Estimated by a model fitted to DFT

When a F$_{O}$-Li$_{Al}$ pair in α-Al$_2$O$_3$ (R-3c) is calculated with ML-estimated HSE06 (remark: shallow levels aren't counted), the (0/−1) acceptor level below the conduction band is 6.97 eV.
When a Fe$_{B}$-Fe$_{B}$ pair in zinc blende BAs is calculated with estimated HSE06, the pair binding energy (> 0 is attractive) for Fe$_{B}$ (q = -1) + Fe$_{B}$ (q = -1) ⇌ (Fe$_{B}$-Fe$_{B}$) (q = -2) is -0.28 eV.
When a C$_{Hf}$-F$_{O}$ pair in ordered Hf$_{0.5}$Zr$_{0.5}$O$_2$ (Pc) (an ordered alloy) is calculated with surrogate HSE06 (remark: shallow levels aren't counted), the (−3/−5) transition level above the valence band is 5.11 eV.
When a Be$_{Zr}$-Cu$_{i}$ pair in monoclinic ZrO$_2$ (P2$_1$/c) is calculated with ML-HSE06, the pair binding energy (> 0 is attractive) for Be$_{Zr}$ (q = -2) + Cu$_{i}$ (q = +1) ⇌ (Be$_{Zr}$-Cu$_{i}$) (q = -1) is 1.62 eV.
When In on Ca's site next to N on F's site in CaF2 (Fm-3m) is calculated with ML-estimated HSE06, the pair binding energy (> 0 is attractive) for In$_{Ca}$ (q = +1) + N$_{F}$ (q = +3) ⇌ (In$_{Ca}$-N$_{F}$) (q = +4) is -1.13 eV.
When a K-on-C substitution neighboring a vanadium-on-Si substitution in 4H-SiC is calculated with surrogate HSE06 (remark: shallow levels aren't counted), the (+4/+3) transition level above the valence band is 0.1 eV.
When a Ta$_{Sc}$-Na$_{i}$ pair in bixbyite Sc$_2$O$_3$ is calculated with ML-predicted HSE06, the pair binding energy (> 0 is attractive) for Ta$_{Sc}$ (q = +1) + Na$_{i}$ (q = +1) ⇌ (Ta$_{Sc}$-Na$_{i}$) (q = +2) is -0.08 eV.
We ran estimated HSE06 on a Re$_{Ga}$-Sn$_{Ga}$ pair in β-Ga$_2$O$_3$ and found that its pair binding energy (> 0 is attractive) for Re$_{Ga}$ (q = +2) + Sn$_{Ga}$ (q = +1) ⇌ (Re$_{Ga}$-Sn$_{Ga}$) (q = +3) is -0.67 eV.
When a Ga$_{Ge}$-Mg$_{Ge}$ pair in diamond-cubic Ge is calculated with surrogate HSE06, the pair binding energy (> 0 is attractive) for Fermi level at the conduction band minimum is -0.91 eV.
We ran surrogate HSE06 on a Ca$_{B}$-V$_{B}$ pair in BN (F-43m) and found that its pair binding energy (> 0 is attractive) for Fermi level at the conduction band minimum is -0.51 eV.
When a Li$_{Al}$-Re$_{Al}$ pair in wurtzite AlN is calculated with surrogate HSE06, the pair binding energy (> 0 is attractive) for Li$_{Al}$ (q = -1) + Re$_{Al}$ (q = +2) ⇌ (Li$_{Al}$-Re$_{Al}$) (q = +1) is 2.01 eV.
When a Co$_{i}$-Li$_{i}$ pair in c-Si is calculated with ML-estimated HSE06, the pair binding energy (> 0 is attractive) for Co$_{i}$ (q = 0) + Li$_{i}$ (q = +1) + e⁻ ⇌ (Co$_{i}$-Li$_{i}$) (q = 0) is 0.27 eV.
We ran ML-HSE06 on a Fe$_{W}$-La$_{W}$ pair in 2H-WS$_2$ (P6$_3$/mmc) and found that its pair binding energy (> 0 is attractive) for Fermi level at the conduction band minimum is -0.88 eV.
We ran surrogate HSE06 on a B$_{La}$-W$_{La}$ pair in rhombohedral LaAlO$_3$ (R-3c) and found that its pair binding energy (> 0 is attractive) for neutral pair from neutral constituents is 0.83 eV.
We ran surrogate HSE06 on a Na$_{Ge}$-Sc$_{Ge}$ pair in α-quartz GeO$_2$ (P3$_1$21) (remark: shallow levels aren't counted) and found that its (0/−1) acceptor level above the valence band is 2.25 eV.
We ran ML-estimated HSE06 on a Be$_{Ga}$-Hf$_{Ga}$ pair in GaSb-I and found that its pair binding energy (> 0 is attractive) for neutral pair from neutral constituents is 1.02 eV.
We ran ML-estimated HSE06 on a Hf$_{Ga}$-Cu$_{i}$ pair in wurtzite GaN (remark: shallow levels aren't counted) and found that its (+2/0) transition level above the valence band is 2.5 eV.
We ran estimated HSE06 on Te on P's site next to interstitial Cr in zinc-blende GaP (F-43m) (remark: shallow levels aren't counted) and found that its (+1/0) donor level above the valence band is 1.88 eV.
We ran ML-HSE06 on N-vacancy-assisted migration of N-site Te in Si$_3$N$_4$ (P6$_3$/m) (β-phase, +2 charge state) and found that its migration barrier is 5.28 eV.
When a Mn$_{Ga}$-O$_{i}$ pair in zinc blende GaAs is calculated with estimated HSE06, the pair binding energy (> 0 is attractive) for neutral pair from neutral constituents is 0.41 eV.
When C on Ti's site next to interstitial Na in anatase TiO2 (I41/amd) is calculated with ML-HSE06 (remark: shallow levels aren't counted), the (+2/+1) double donor level above the valence band is 0.67 eV.
When an In$_{Cd}$-Cr$_{i}$ pair in zinc blende CdTe (F-43m) is calculated with ML-HSE06, the pair binding energy (> 0 is attractive) for Fermi level in the middle of the gap is -0.05 eV.
We ran surrogate r2SCAN on Cu migration by the interstitial mechanism in ZnO (P63mc) (wurtzite, charge +2) and found that its migration barrier is 0.53 eV.
When a S$_{O}$-Sb$_{Si}$ pair in quartz (SiO$_2$) (P3$_2$21) is calculated with surrogate HSE06, the pair binding energy (> 0 is attractive) for S$_{O}$ (q = 0) + Sb$_{Si}$ (q = -1) ⇌ (S$_{O}$-Sb$_{Si}$) (q = -1) is 1.24 eV.
When a C$_{Sn}$-O$_{i}$ pair in tetragonal rutile SnO$_2$ is calculated with estimated HSE06 (remark: shallow levels aren't counted), the (+1/0) donor level above the valence band is 1.21 eV.
We ran estimated HSE06 on a B$_{Hf}$-Y$_{Hf}$ pair in monoclinic HfO$_2$ and found that its pair binding energy (> 0 is attractive) for B$_{Hf}$ (q = +1) + Y$_{Hf}$ (q = -1) ⇌ (B$_{Hf}$-Y$_{Hf}$) (q = 0) is 1.45 eV.
When a Ca$_{In}$-Cr$_{i}$ pair in CuAu-I ordered In$_{0.5}$Ga$_{0.5}$As (P-4m2) (an ordered alloy) is calculated with surrogate HSE06, the pair binding energy (> 0 is attractive) for Fermi level at the conduction band minimum is 0.52 eV.
When a Zn$_{Mg}$-Zn$_{Mg}$ pair in periclase (MgO) is calculated with estimated HSE06, the pair binding energy (> 0 is attractive) for neutral pair from neutral constituents is 0.1 eV.
When a Nb$_{In}$-W$_{In}$ pair in InGaZnO$_4$ (P2/m) (an ordered alloy) is calculated with surrogate HSE06, the pair binding energy (> 0 is attractive) for Fermi level at the valence band maximum is -1.3 eV.
When a Ca$_{C}$-H$_{i}$ pair in C (Fd-3m) is calculated with estimated HSE06 (remark: shallow levels aren't counted), the (0/−1) acceptor level above the valence band is 2.18 eV.
We ran ML-estimated r2SCAN on Zn-vacancy-assisted migration of Zn-site Si in ZnSe (F-43m) (zinc-blende, -2 charge state) and found that its migration barrier is 1.73 eV.
We ran estimated HSE06 on a Fe$_{La}$-V$_{O}$ pair in A-La$_2$O$_3$ (remark: shallow levels aren't counted) and found that its (+1/0) donor level below the conduction band is 1.43 eV.